{"compound": "TiAl(101) [P4/mmm]/AlGaAs₂(001) [P-4m2] [zincblende (100)] contact, lattice match 3", "method": "ML-r²SCAN+rVV10 with HSE06 band edges", "remark": "this method failed a lab check", "electron injection barrier [eV]": 1.0}
{"compound": "ZnMoS₄", "space_group": "P2/c", "method": "ML-r2SCAN meta-GGA", "isotopically pure average lattice thermal conductivity at 300 K (r2SCAN, BTE) [W m⁻¹ K⁻¹]": 4}
{"compound": "LaZn₃P₃", "space_group": "P6₃/m", "system": "interstitial phosphorus, in the growth that favours it most", "method": "ML-r²SCAN+rVV10 with HSE06 band edges", "remark": "further charges may be stable", "formation energy (EF = Eg/2) [eV]": 1.6}
{"compound": "Zr3Cu4Si2 on O-terminated diamond(110)", "method": "ML-r2SCAN meta-GGA", "interfacial energy σ [J/m²]": -3.1}
{"compound": "Li3WN3", "space_group": "Cc", "method": "ML-r2SCAN meta-GGA", "total (electronic + ionic) dielectric constant": 10}
{"compound": "Ba₂Sr₄Sc₃Mo₆N₁₈", "space_group": "Immm", "method": "ML-r2SCAN meta-GGA", "predicted bandgap [eV]": 0.0}
{"compound": "1L-MoS₂ contacted by Pd(111)", "method": "ML-r²SCAN+rVV10", "work of separation without relaxation [J/m²]": 1.5}
{"compound": "CaFeCoO4", "space_group": "I4mm", "method": "ML-r²SCAN+U", "me* [m_e]": 3}
{"compound": "B₂₃Ni₃₀P₁₀Pt₃₇ metallic glass", "method": "ML-r2SCAN meta-GGA", "remark": "a learned potential made the glass", "ΔE_form [eV atom⁻¹]": -0.2}
{"compound": "RhTe6F3", "space_group": "R-3c", "method": "ML-r²SCAN+rVV10", "isotopically pure average lattice thermal conductivity at 300 K (r2SCAN, BTE) [W m⁻¹ K⁻¹]": 1.8}
{"compound": "GdRh₄As₂", "space_group": "P4₂/mnm", "method": "ML-r2SCAN meta-GGA", "remark": "without LO-TO splitting", "highest Γ-point phonon frequency [cm^-1]": 251}
{"compound": "barium metavanadate", "space_group": "P-31m", "system": "migration of the barium vacancy, ion charge: 2, path: the easiest", "method": "ML-HSE06 on a learned potential's paths", "activation energy for migration [eV]": 1.6}
{"compound": "CaTbCuSe3", "space_group": "Cmcm", "method": "ML-HSE06 hybrid DFT", "remark": "4f levels left out", "predicted bandgap [eV]": 1.9}
{"compound": "Zr3Cu4Si2 on diamond(111)", "method": "ML-r2SCAN meta-GGA", "interfacial energy σ [J/m²]": 2.8}
{"compound": "Zn₄In₂Te₂S₅", "space_group": "P4/mbm", "method": "ML-HSE06 hybrid DFT", "optical permittivity ε_opt": 6.3}
{"compound": "amorphous Hf90Co10 oxynitride with 25% N", "method": "ML-r²SCAN with HSE06's shift", "remark": "a learned potential made the glass; this method failed a lab check", "predicted Tauc band gap [eV]": 3.6}